# Neural-network predictions for real and hypothetical materials (not first-principles results)

ML-r2SCAN+rVV10 run on melt-quenched amorphous Zn–W–In–O (26.8 at.% Zn, 9.9 at.% W, 2.8 at.% In and 60.6 at.% O) (remark: a learned potential made the glass) finished: mass density (ρ) = 6.1 g/cm^3
ML-DFT-HSE06 run on orthorhombic SrVO5SeF [Pbca, no. 61], H in an interstitial position (remark: further charges may be stable) finished: (+/0) charge transition level above the VBM = 2.3 eV
ML-r2SCAN+rVV10 run on film of Cu (001) on W5Si3-structured Mo5Si3 (101) (remark: this method failed a lab check) finished: work of interfacial separation per unit area = 3.6 J/m²
ML-DFT-r2SCAN run on interface between crystalline TaWN2 and a-ZrO2 (remark: a learned potential made the glass) finished: work of separation with slabs frozen at the interface geometry = 1.4 J/m²
ML-DFT-r2SCAN run on tetragonal MnHgSe2(112) surface [P-4m2, no. 115] finished: ionisation energy = 5.7 eV
ML-DFT-r2SCAN run on tetragonal Mo5P3(102) surface [I4/mcm, no. 140] finished: E_vac − EF = 4.5 eV
ML-DFT-r2SCAN run on monoclinic Fr6HF5 [C2/m, no. 12] finished: hole effective mass = 6 m_0
ML-HSE06 with spin–orbit coupling run on InAlAs (In fraction 0.75)/AlAsSb (Sb fraction 0.6875) heterojunction, coherently strained to (001)-oriented InP (remark: this method failed a lab check) finished: hole barrier from the first layer into the second layer = -0.3 eV
ML-DFT-r2SCAN run on Sc8TiV7N8 [P4/nmm], (001) surface finished: surface energy per unit area = 1.3 J/m²
ML-DFT-r2SCAN run on largely disordered InHf on amorphous HfO2 (remark: a learned potential made the glass) finished: work of separation with slabs frozen at the interface geometry = 2.6 J/m²
ML-DFT-r2SCAN run on amorphous Mg35W24Sn23Ag18 oxide (remark: a learned potential made the glass) finished: static relative permittivity εr = 14
ML-DFT-r2SCAN run on Mg dissolved in Mo at 600 K finished: grain boundary segregation free energy = -0.5 eV
ML-r2SCAN with HSE06 band edges run on WIr on β-Ga2O3(-201) (remark: this method failed a lab check) finished: Ec − EF at the interface = 0.4 eV
ML-HSE06 on a learned potential's paths run on C11H15N3O5 [P-1], H migration by the vacancy mechanism, charge: 2, path: the easiest finished: migration barrier = 0.7 eV
ML-r2SCAN+rVV10 with HSE06 band edges run on orthorhombic Sc2S3 (001)/trigonal La2O3 (01-11) stack finished: hole barrier from the film into the substrate = 1.3 eV
ML-DFT-r2SCAN run on orthorhombic In3Cs5GeAs5P [Pmc2_1, no. 26] finished: predicted band gap = 0.8 eV